Surrogate-model predictions

| Compound | Space group | System | Method | Remark | Result |
|---|---|---|---|---|---|
| wurtzite AlN | P63mc | nearest-neighbour configuration of Be occupying one Al site and substitutional Na on the Al site | estimated HSE06 | shallow levels aren't counted | transition level above valence band (0/-1) 1.16 eV |
| fluorite CeO2 | - | Cr_i defect immediately neighbouring a single N interstitial | surrogate HSE06 | shallow levels aren't counted | transition level for +6/+5 relative to the VBM 0.79 eV |
| beta-Ga2O3 | C2/m | Ti_Ga substitutional defect paired with P on the O sublattice at nearest-neighbour distance | ML-HSE06 | shallow levels aren't counted | transition level above valence band (+2/0) 2.19 eV |
| cubic ZnTe | - | Ta-on-Zn substitution and Sr at a site normally held by Zn on neighbouring sites | ML-HSE06 | shallow levels aren't counted | 0/-1 thermodynamic level (from VBM) 1.91 eV |
| α-quartz SiO2 | - | carbon replacing a silicon atom paired with a lithium atom occupying a silicon site | estimated HSE06 | shallow levels aren't counted | transition level above valence band (0/-1) 2.37 eV |
| cubic Y2O3 | Ia-3 | germanium replacing an yttrium atom paired with zinc replacing an yttrium atom | ML-predicted HSE06 | shallow levels aren't counted | transition level above valence band (-3/-4) 5.53 eV |
| bulk hexagonal BN | - | O_N-Sn_B pair | ML-HSE06 | shallow levels aren't counted | position of the -1/-2 level above the VBM 5.29 eV |
| zinc-blende GaP | - | one N atom in an interstitial position adjacent to an extra F atom between lattice sites | ML-HSE06 | shallow levels aren't counted | ε(0/-1) referenced to the valence band edge 1.24 eV |
| wurtzite ZnO | - | B in place of one Zn atom next to an extra, interstitial C atom | ML-HSE06 | shallow levels aren't counted | transition level above valence band (+3/+2) 0.73 eV |
| α-Al2O3 | - | single Nb atom replacing Al next to the N interstitial | estimated HSE06 | shallow levels aren't counted | thermodynamic charge transition level (0/-1) from the valence band 5.74 eV |
| Hf0.5Zr0.5O2 in hafnia's polar orthorhombic form, with Hf and Zr in alternate (001) planes | - | Mg_Hf substitutional defect immediately neighbouring H at an interstitial site | ML-HSE06 | shallow levels aren't counted | E(+2/+1) − E_VBM 0.51 eV |
| crystalline InGaZnO4, with Ga and Zn ordered in rows | - | Lu_In-P_In pair | surrogate HSE06 | shallow levels aren't counted | +2/0 charge-state transition energy above the VBM 2.78 eV |
| cubic diamond (C) | - | fluorine substituting for carbon paired with an extra, interstitial nitrogen atom | ML-HSE06 | shallow levels aren't counted | (+1/0) level measured from the valence band maximum 2.22 eV |
| monoclinic HfO2 | - | 1NN complex of a single Li atom replacing Hf with one Y atom in place of a host Hf atom | ML-HSE06 | shallow levels aren't counted | transition level above valence band (-1/-2) 1.4 eV |
| rhombohedral perovskite LaAlO3 | - | Ca_Al-Sc_La complex | ML-HSE06 | shallow levels aren't counted | transition level above valence band (+1/0) 0.63 eV |
| In0.5Ga0.5As, with In and Ga in alternate (001) planes (the real alloy is mostly random) | - | Ge_In substitutional defect in the first coordination shell of Cl on the As sublattice | estimated HSE06 | shallow levels aren't counted | ε(+3/+2) − E_V 0 eV |
| rutile SnO2 | - | carbon atom at an interstitial site next to a Mn_i interstitial | surrogate HSE06 | shallow levels aren't counted | transition level above valence band (+6/+4) 0.98 eV |
| 2H-MoS2 | P63/mmc | one Al atom in place of a host Mo atom directly beside the F_S substitutional defect | surrogate HSE06 | shallow levels aren't counted | position of the -1/-2 level above the VBM 0.68 eV |
| alpha-quartz GeO2 | P3121 | substitutional chlorine on the oxygen sublattice beside chlorine in place of one oxygen atom | ML-estimated HSE06 | shallow levels aren't counted | thermodynamic +2/+1 level above the valence band 4.36 eV |
| diamond-cubic Ge | - | Bi_Ge-O_Ge complex | ML-estimated HSE06 | shallow levels aren't counted | transition level above valence band (+1/0) 0.49 eV |
| silicon | - | nearest-neighbor pair of interstitial Mn and a Cr_i interstitial | ML-predicted HSE06 | shallow levels aren't counted | position of the +2/+1 level above the VBM 0.37 eV |
| β-Si3N4 | P63/m | B on Si's site next to interstitial Li | surrogate HSE06 | shallow levels aren't counted | location of ε(+1/0) above the valence band edge 0.15 eV |
| bixbyite In2O3 | Ia-3 | complex of a silicon atom occupying an indium site and interstitial nickel | ML-HSE06 | shallow levels aren't counted | transition level above valence band (+2/+1) 2.03 eV |
| monoclinic ZrO2 | - | Sn on the Zr site paired with a Sr atom occupying a Zr site | ML-predicted HSE06 | shallow levels aren't counted | 0/-2 ionization level above the VBM 1.42 eV |